Surrogate-model predictions

compound	symmetry	system	theory	result
3C-silicon carbide	-	pair made of a B-on-C substitution and a vanadium-on-C substitution	surrogate hybrid DFT (HSE06)	association energy for B(C) (q = -1) + vanadium(C) (q = +1) → (B(C)-vanadium(C)) (q = 0) (isolated defects minus complex) 0.71 eV
wurtzite GaN	P63mc	Br on N's site next to Cl on N's site	ML-predicted hybrid DFT (HSE06)	association energy for Br(N) (q = 0) + Cl(N) (q = +2) → (Br(N)-Cl(N)) (q = +2) (isolated defects minus complex) 0.12 eV